Estimates for ideal, clean interfaces

* P63/mmc V2AlC(0001) on P-6m2 WN(0001): ML-estimated r2SCAN+rVV10 ideal work of separation (W_sep) 7.36 J/m2
* Pm-3m HfRu(110) on P4/mbm Mo3B2(100): ML-estimated r2SCAN+rVV10 ideal work of separation (W_sep) 4.6 J/m2
* SrS(100) grown on K3As(0001): ML-estimated r2SCAN+rVV10 ideal work of separation (W_sep) 0.29 J/m2
* WN(0001) grown on trigonal SiO2(01-11): ML-estimated r2SCAN+rVV10 (remark: this method failed a lab check: work of separation) ideal work of separation (W_sep) 2.5 J/m2
* Ti-terminated Ti2GaC(0001) covered by Au(001): ML-estimated r2SCAN+rVV10 (remark: this method has passed no lab check, and failed one on pairs that react) separation work 4.53 J/m2
* Pt(110) grown on Ge(110): ML-estimated r2SCAN+rVV10 (remark: this method failed a lab check: work of separation) ideal work of separation (W_sep) 4.07 J/m2
* Fd-3m Fe3O4(100) on Fdd2 Sr3P4(100): ML-estimated r2SCAN+rVV10 (remark: this method failed a lab check: work of separation) ideal work of separation (W_sep) 1.12 J/m2
* WN(0001) grown on Ti5Al2C3(0001): ML-estimated r2SCAN+rVV10 ideal work of separation (W_sep) 6.11 J/m2
* P63/mmc Co(10-10) on I4/m Nb5Te4(100): ML-estimated r2SCAN+rVV10 ideal work of separation (W_sep) 1.56 J/m2
* P63/mmc WSe2(0001) on Fm-3m GeTe(111): ML-estimated r2SCAN+rVV10 ideal work of separation (W_sep) 0.29 J/m2
* Zr5Al3C(10-10) grown on Ge(100): ML-estimated r2SCAN+rVV10 (remark: this method failed a lab check: work of separation) ideal work of separation (W_sep) 2.53 J/m2
* Ta2Se3(10-1) grown on PdCoO2(01-15): ML-estimated r2SCAN+rVV10 ideal work of separation (W_sep) 1.26 J/m2
* bcc W(110) grown on NdSb(100): ML-estimated r2SCAN+rVV10 ideal work of separation (W_sep) 2.44 J/m2
* Fm-3m RbCl(100) on I4/mmm PbF4(001): ML-estimated r2SCAN+rVV10 ideal work of separation (W_sep) 0.32 J/m2
* KCl(110) grown on GaBO3(10-11): ML-estimated r2SCAN+rVV10 ideal work of separation (W_sep) 0.44 J/m2
* ThRh3(110) grown on SnO2(100): ML-estimated r2SCAN+rVV10 (remark: this method failed a lab check: work of separation) ideal work of separation (W_sep) 2.87 J/m2